film of Ta3Ir on amorphous Al2O3 by ML-DFT (r2SCAN) (remark: a learned potential made the glass; this method failed a lab check) -> effective work function 3.94 eV
Sn5Se [Imm2, #44] by ML-r²SCAN+rVV10 -> shear modulus 21.7 GPa
Y4Ag6GeP6O25 [P-1, #2] by ML-DFT (r2SCAN) -> mean electron mass 0.63 m_e
Zr2N2S (0001)/TiS3 (001) interface by ML-r²SCAN+rVV10 with HSE06 band edges -> valence offset (film less substrate) 0.29 eV
Pb2MgPt2O7 [P-421m, #113] by ML-DFT (r2SCAN) -> mean electron mass 0.77 m_e
V3Sn6S2O12F7 [P21, #4] by ML-r²SCAN+rVV10 -> shear modulus 26.7 GPa
MnSn4Bi6Te7 [P-31m, #162] by ML-r²SCAN+rVV10 -> bulk modulus 42.3 GPa
N in Co at 900 K by ML-DFT (r2SCAN) -> free energy of segregation to grain boundaries -0.58 eV